Machine-learning estimates, not calculations

[ML-estimated r²SCAN+rVV10] hexagonal Lu (10-11) on hexagonal ScB2 (11-20): work of separation = 3.58 J/m²
[ML-estimated r²SCAN+rVV10] tetragonal MnF2 (101) on trigonal BaSb2O6 (11-20): work of separation = 0.99 J/m²